Approximate values from a learned model for materials that may not exist (not simulated directly).

1. CrNi3Pd (space group P-1): ML-r²SCAN elastic constant C11 298 GPa